# ML estimates for possibly hypothetical materials (not first-principles results)

[ML-r²SCAN] NbRu3Ga2 (P4/mmm, no. 123): wavelength (dip in reflectance) = 574 nm